Surrogate-model predictions for real and hypothetical materials (not simulated directly)

Task: estimate the ML-RPBE result for the (10-10) surface of Hf5Sn3N (P63/mcm).
Answer: adsorption energy of S by RPBE -2.75 eV

Q: What does an ML model of the study of adsorption in HSE06 (starting from r2SCAN's structures) give for the (103) surface plane of ThCr2Si2-type SmNi₂As₂?
A: The adsorption energy of H2O by HSE06 is -0.66 eV.

Q: What does an ML model of the study of adsorption in HSE06 (starting from r2SCAN+rVV10's structures) give for the (001) surface plane of In₃SiCN₃ (P-4m2)?
A: The adsorption energy of O by HSE06 is 1.03 eV.

Q: What does an ML model of the study of adsorption in HSE06+D4 (starting from r2SCAN's structures) give for the (0001) surface plane of AgV₁₂B₆O₆Br₆ (P-62m)?
A: The adsorption energy of H by HSE06+D4 is 0.06 eV.

Task: estimate the ML model of the study of adsorption in HSE06 (starting from r2SCAN's structures) result for the (100) surface plane of Sc₂GaO₄ (Pc).
Answer: adsorption energy of H by HSE06 0.38 eV

Q: What does ML-BEEF-vdW, on RPBE's structures give for the (010) surface plane of Mg₅Pd₆Sb (Cmmm)?
A: The adsorption energy of CO by BEEF-vdW is -0.62 eV.

Q: What does an ML model of the study of adsorption in HSE06 (starting from r2SCAN+rVV10's structures) give for the (010) surface plane of Cu₃Ni₃Ge (P-1)?
A: The adsorption energy of CO by HSE06 is -1.84 eV.

Q: What does ML-RPBE give for the (121) surface plane of Fe₂Th₂O₇ (C2/c)?
A: The adsorption energy of CO by RPBE is -0.39 eV.

Task: estimate the ML model of the study of adsorption in HSE06 (starting from r2SCAN+rVV10's structures) result for the (10-1) surface plane of ZrHf₄N₆ (C2/m).
Answer: adsorption energy of H by HSE06 -0.21 eV

Q: What does ML-RPBE give for the (210) surface plane of TiGe (Pnma)?
A: The adsorption energy of H by RPBE is 0.03 eV.

Task: estimate the ML-RPBE result for the (021) surface plane of ErCuSi (Pmmn).
Answer: adsorption energy of O by RPBE -2.12 eV

Task: estimate the ML model of the study of adsorption in HSE06+D4 (starting from r2SCAN+rVV10's structures) result for the (03-32) surface plane of indium tellurate (P321).
Answer: adsorption energy of CO by HSE06+D4 -0.97 eV

Q: What does ML-r2SCAN give for the (101) surface of AuCu (P4/mmm)?
A: The adsorption energy of S by r2SCAN is -0.77 eV.

Task: estimate the ML-RPBE result for the (100) surface plane of Ti₄VSiSb₂ (I4/mcm).
Answer: adsorption energy of N by RPBE -2.51 eV

Q: What does an ML model of the study of adsorption in HSE06+D4 (starting from r2SCAN's structures) give for the (110) surface plane of Cu₂CdGeTe₄ (I-42m)?
A: The adsorption energy of S by HSE06+D4 is -0.01 eV.

Q: What does ML-RPBE give for the (0001) surface plane of CaSc₂Ni₉ (R-3m)?
A: The adsorption energy of N by RPBE is -0.66 eV.

Task: estimate the ML-RPBE result for the (11-20) surface of Ti2Nb7MoTe12S4 (P-6m2).
Answer: adsorption energy of HCOO by RPBE -2.17 eV

Q: What does ML-RPBE give for the (10-10) surface plane of CaHf₃Ti₃In₄N₄ (P31m)?
A: The adsorption energy of O by RPBE is -1.88 eV.

Q: What does ML-RPBE give for the (11-20) surface plane of Fe₆NiGe (P-3m1)?
A: The adsorption energy of CO by RPBE is -1.54 eV.

Task: estimate the ML-r2SCAN result for the (110) surface plane of Ag₂GaAlSe₄ (I-4).
Answer: adsorption energy of H by r2SCAN 0.36 eV

Task: estimate the ML-RPBE result for the (02-21) surface plane of BaCuP (P3₁21).
Answer: adsorption energy of H by RPBE -0.38 eV

Task: estimate the ML-RPBE result for the (10-11) surface plane of gadolinium diboride (P6/mmm).
Answer: adsorption energy of H by RPBE -1.02 eV

Q: What does an ML model of the study of adsorption in HSE06+D4 (starting from r2SCAN's structures) give for the (141) surface of Sr2InAlO5 (Imma)?
A: The adsorption energy of H by HSE06+D4 is -1.19 eV.

Q: What does ML-r2SCAN give for the (105) surface plane of Ti₂VMo₆ (I4mm)?
A: The adsorption energy of N by r2SCAN is -2.71 eV.

Task: estimate the ML-RPBE result for the (11-20) surface plane of ZrLu (P-6m2).
Answer: adsorption energy of OH by RPBE -2.33 eV

Task: estimate the ML-RPBE result for the (111) surface of DyNiAl2 (Cmcm).
Answer: adsorption energy of CO by RPBE -1.52 eV

Q: What does ML-r2SCAN give for the (110) surface plane of ScPt₂Si₂ (P4/nmm)?
A: The adsorption energy of H by r2SCAN is -0.53 eV.

Q: What does ML-r2SCAN give for the (0001) surface plane of Ag₁₃Ta₁₂C₁₁ (P-6m2)?
A: The adsorption energy of O by r2SCAN is 1.85 eV.

Task: estimate the ML model of the study of adsorption in HSE06+D4 (starting from r2SCAN's structures) result for the (10-11) surface plane of ReAu₅Ba₆Sb₆ (P-3).
Answer: adsorption energy of COOH by HSE06+D4 -1.69 eV

Q: What does ML-r2SCAN give for the (110) surface plane of CeRh₄B₄ (P4₂/nmc)?
A: The adsorption energy of CH3 by r2SCAN is -0.02 eV.

Task: estimate the ML-RPBE result for the (100) surface plane of SrPt₂SiSb (P2₁/m).
Answer: adsorption energy of H by RPBE -0.19 eV

Task: estimate the ML-r2SCAN result for the (100) surface plane of Rh₃Nb (Pm-3n).
Answer: adsorption energy of H by r2SCAN -0.85 eV